Values estimated by a neural network for known or invented materials:

| formula | symmetry | system | functional | remark | transition level above valence band (+1/0) [eV] |
|---|---|---|---|---|---|
| In2AlAs3 | I-4m2 | As on Al's site | ML-r2SCAN+rVV10 with HSE06 band edges | further charges may be stable | 0.62 |
| orthorhombic GeO4Sb | I222 | O self-interstitial | ML-r2SCAN with HSE06 band edges | further charges may be stable | 1.11 |
| orthorhombic BKNa2O3 | Pmmn | F substituting for O | ML-DD-RSH-CAM | further charges may be stable | 6.18 |
| hexagonal zinc monosulfide (ZnS) | P63mc | As substituting for S | ML-r2SCAN with HSE06 band edges | further charges may be stable | 0.51 |
| cubic trihafnium tetranitride (Hf3N4) | I-43d | Nb substituting for Hf | ML-r2SCAN with HSE06 band edges | further charges may be stable | 1.75 |
| MgBeTe2 | P-4m2 | interstitial Te | ML-HSE06 hybrid DFT | further charges may be stable | 0.36 |
| MgAl2Si34C36 | Cm | C on Si's site | ML-r2SCAN with HSE06 band edges | further charges may be stable | 0.29 |
| triclinic InO8SmV2 | P-1 | vanadium self-interstitial | ML-r2SCAN with HSE06 band edges | further charges may be stable; 4f levels left out | 3.27 |
| orthorhombic O5Sc2Sr2 | Pbam | Sc monovacancy | ML-HSE06 hybrid DFT | further charges may be stable | 0.85 |
| double perovskite Ba2InO6Sb | - | F substituting for O | ML-HSE06 hybrid DFT | further charges may be stable | 2.62 |
| monoclinic AgAlIr2O6 | C2/c | Mn substituting for Al | ML-HSE06 hybrid DFT | further charges may be stable | 0.19 |
| AgScO2 | R-3m | Ni on Sc's site | ML-DD-RSH-CAM | further charges may be stable | 0.41 |